Please note that all values here are machine-learned estimates of the indicated method's results, not actual calculations or measurements. Some random noise has been added.

For the binding energy Eb (energy released on pairing) for neutral defects of the sulfur–nitrogen complex (S_P–Nᵢ) in 3C-gallium(III) phosphide, estimated HSE06 hybrid DFT yields about 1.7 eV.
The estimated HSE06 hybrid DFT prediction for the binding energy Eb (> 0 is attractive) for neutral pair from neutral constituents of interstitial C next to interstitial Cu in theta-Al2O3 (C2/m) is 3.1 eV.
Note on a complex of a single Se atom replacing Mo and Sc occupying one Te site at nearest-neighbour separation in monolayer molybdenum ditelluride: binding energy (drop in energy from two distant neutral defects to one neutral pair) with estimated HSE06 hybrid DFT is about 2.5 eV.
For reference, the estimated HSE06 hybrid DFT E_bind (neutral pair from neutral constituents, positive = bound) for Cl on P's site next to Li on In's site in zinc-blende InP (F-43m) is 2.1 eV.
For the binding energy of the complex (energy released on pairing) for neutral pair from neutral constituents for a complex of a substitutional Mg impurity and a substitutional vanadium impurity in carbon (Fd$\bar{3}$m), the estimated HSE06 hybrid DFT value is 6.2 eV.
Applied to the Cu_Sn-Na_i complex in α-SnO, estimated HSE06 hybrid DFT gives the pair binding energy (> 0 is attractive) for neutral pair from neutral constituents as 2.3 eV.
In the case of Y substituting for Al complexed with Bi substituting for Al in θ-alumina (C2/m), the pairing energy (neutral defects, > 0 is attractive) from estimated HSE06 hybrid DFT is about 0.7 eV.
Evaluating the binding energy (positive if they attract) (between neutral defects) for a $\mathrm{Bi_{O}}$-$\mathrm{Cl_{i}}$ pair in beta-Ga$_{2}$O$_{3}$ with estimated HSE06 hybrid DFT gives 0.4 eV.
